BiMgS4Sc [P4/mcc] was studied in ML-r2SCAN+rVV10, where its formation energy from the elements equals -1.33 eV atom⁻¹.

Within ML-r2SCAN+U, IrMn2Ni6O15 [P321] is found to have a formation energy from the elements of -1.27 eV atom⁻¹.